Cu(110)/single-layer SnSe<sub>2</sub> by ML-r2SCAN+rVV10 → unrelaxed interfacial cleavage energy 3.69 J/m2
MoNi2 (space group Fd-3m), (211) surface by ML-PBEsol → surface energy γ 2.98 J/m2
tetragonal Au2 Ru2 V3 (space group I4/mmm), (107) surface plane by ML-r2SCAN → work function Φ 4.52 eV
tetragonal O5 Pm1 Sc1 Si1 (space group P4/nmm), at 300 kelvin by ML-r2SCAN → isotopically pure κ<sub>ph</sub> 4.3 W/m-K
monoclinic Be1 Hg2 Mg3 O4 Te2 (space group Pc), N<sub>O</sub>, in the growth regime where the defect forms most readily by ML-r2SCAN with HSE06 band edges (remark: further charges may be stable) → defect formation energy E^f for a mid-gap Fermi level 2.89 eV
orthorhombic Mg2 Pd4 Si3 (space group Cmce) by ML-HSE06 → predicted E<sub>g</sub> 0.00 eV
orthorhombic F3 Y1 (space group Pnma), Mg<sub>Y</sub>, in the growth regime where the defect forms most readily by ML-r2SCAN with HSE06 band edges (remark: further charges may be stable) → defect formation energy E^f for a mid-gap Fermi level -1.07 eV
AgInSiS4 (space group I-4), In on Si's site, in the growth that favours it most by ML-r2SCAN with HSE06 band edges (remark: further charges may be stable) → defect formation energy E^f for a mid-gap Fermi level 0.52 eV
rhombohedral Rh1 Se3 (space group R3), (10-11) surface plane by ML-r2SCAN+rVV10 → surface energy γ 0.64 J/m2
tetragonal Ba3 Br1 In1 Se4 (space group I4/mcm) by ML-HSE06 → predicted E<sub>g</sub> 3.24 eV
monoclinic Al3 Cu1 Rb5 Se8 (space group C2) by ML-r2SCAN+rVV10 → hole effective mass m<sub>p</sub>* 4.7 m₀
monoclinic Cs1 O9 Pd1 Sb4 Sm1 (space group C2/m) by ML-r2SCAN → static dielectric constant κ 11.3
rhombohedral Bi(01-12) contact on cubic MgSe<sub>2</sub>(100) by ML-r2SCAN+rVV10 with HSE06 band edges (remark: this method failed a lab check) → n-type SBH 1.20 eV
LaGa<sub>x</sub>Sc<sub>1−x</sub>O<sub>3</sub> (x = 0.75)/Ba<sub>x</sub>Sr<sub>1−x</sub>TiO<sub>3</sub> (x = 0.5) interface, pseudomorphic on Ba<sub>0.5</sub>Sr<sub>0.5</sub>Sn<sub>0.5</sub>Ge<sub>0.5</sub>O<sub>3</sub>(001) by an ML model of a dielectric-dependent hybrid with spin–orbit coupling (remark: this method failed a lab check) → conduction band discontinuity ΔE<sub>c</sub> (positive if higher in the second layer) -2.82 eV
rhombohedral N2 O2 Pt1 (space group R-3m) by ML-r2SCAN+rVV10 → predicted E<sub>g</sub> 2.23 eV
orthorhombic Al5 Sb3 Se3 (space group Pmm2) by ML-r2SCAN → high-frequency dielectric constant 7.39
monoclinic Al2 O5 Si1 (space group C2/m) by ML-r2SCAN → bulk modulus 175 GPa
rhombohedral O12 W1 Y6 (space group R-3) by ML-GW (G0W0@r2SCAN) → predicted E<sub>g</sub> 5.11 eV
monoclinic Bi2 In4 Se9 (space group P2<sub>1</sub>/m) by ML-r2SCAN, over all directions → m<sub>e</sub>* 0.35 m₀
tetragonal Ba3 Bi4 O12 (space group P4/mmm) by ML-PBEsol → shear modulus 68 GPa
tetragonal As3 Si5 Ta4 (space group P4mm) by ML-rev-vdW-DF2 → predicted E<sub>g</sub> 0.00 eV
Tl(0001) on Li2O(111) (antifluorite structure) by ML-r2SCAN+rVV10 with HSE06 band edges → n-type SBH 4.67 eV
tetragonal O4 Rb2 Te1 (space group I4/mmm), (100) surface plane by ML-r2SCAN → E<sub>vac</sub> − E<sub>VBM</sub> 4.52 eV
As(0001)/single-layer Sb<sub>2</sub>Te<sub>3</sub> by ML-r2SCAN+rVV10 with HSE06 band edges (remark: this method failed a lab check) → n-type SBH -0.11 eV